| compound | space group | method | result |
|---|---|---|---|
| Mn2O | #58 | ML-r2SCAN meta-GGA | reflectivity for light of wavelength 450 nm 37.0 % |
| Mg2Rh2W3O11 | P42/mmc | ML-r2SCAN meta-GGA | elastic tensor component C66 81.9 GPa |
| ThSn | #141 | ML-r2SCAN meta-GGA | minimum unscreened plasma frequency 2.63 eV |
| MgMn6Si3Ni17Sn4 | #38 | ML-r2SCAN meta-GGA | ΘD 399 K |